Ca₃Ga₃SbSi₂O₁₄ [P321] was studied in ML-DFT (r2SCAN) (remark: without LO-TO splitting), where its maximum zone-center phonon frequency (no LO-TO splitting) equals 980 cm^-1.
Cr5Nb2W2O18 [P42nm] was studied in ML-r2SCAN+U (remark: without LO-TO splitting), where its maximum zone-center phonon frequency (no LO-TO splitting) equals 866 cm^-1.
Within ML-r2SCAN+rVV10, Ga(HCO₂)₃ [R-3c] (remark: without LO-TO splitting) is found to have a maximum zone-center phonon frequency (no LO-TO splitting) of 3191 cm^-1.
YLu₂Sb₃O₁₂ [P-1] was studied in ML-DFT (r2SCAN) (remark: without LO-TO splitting), where its maximum zone-center phonon frequency (no LO-TO splitting) equals 792 cm^-1.